Estimated by a model fitted to DFT

1. W(110) on GeO2(101) (rutile structure): ML-predicted r²SCAN+rVV10 (remark: this method failed a lab check: a work of adhesion's change between two substrates) separation work 3.18 J/m2
2. MoSi2(101) on Cr3C(010): ML-predicted r²SCAN+rVV10 ideal work of separation (W_sep) 5.4 J/m2